Surrogate-model predictions for possibly hypothetical materials.

formula  symmetry  functional  predicted band gap [eV]
lithium dimolybdate  C2/m, #12  ML-HSE  4.63
Rh2Ge3  P2_1/c, #14  ML-HSE  0.00
Cs2NaAs7  P21/c  ML-HSE  2.03
Sr10As4O3  I4/mmm  ML-HSE  0.00
CoSbP2Te6  R-3  ML-DD-r2SCANH with spin-orbit coupling  0.89
BiBePtAs3  P2_12_12_1, #19  ML-GW (G₀W₀@r2SCAN)  0.50
Mg3ZnTe4  Pmn21  ML-HSE  3.05
KCrP2O3S4  C2, #5  ML-HSE  3.30
NaInSn2P4  I-4  ML-HSE  1.29
RbKI2  P3m1, #156  ML-HSE  4.65
CsLiMnCl4  P21/m  ML-HSE  5.57
Y11Al20AgS48  P2_1, #4  ML-HSE  1.03
BaNi2Bi2  P21/m  ML-HSE  0.00
Ca2ScNbO6  P-1  ML-GW (G₀W₀@r2SCAN)  5.33
ZnAu2TiSe4  Cc, #9  ML-HSE  1.72
FrScO2  P63/mmc  ML-HSE  3.92
BeIn4S6  P-3m1, #164  ML-HSE06+D3  0.94
La4CoNi2  C2/m, #12  ML-HSE  0.00
Y2Hf2Mg4RuO15  Pc  ML-HSE  1.42
KYSe4  P4/nbm  ML-DD-r2SCANH  1.63
Ti10H17N3BrS2  P1, #1  ML-HSE  0.30
Sr3Ca3TcO12  P1, #1  ML-HSE  1.60
Na2PbS2  P-3m1, #164  ML-HSE  2.47
Li2YSiN3  C2/m, #12  ML-HSE  3.68